NiSb2O6 in P-31m, (Ni_Sb + Sb_Ni) defect complex, charge: 0 by ML-DFT-r2SCAN -> defect formation energy E_form of a closely spaced antisite pair 2.89 eV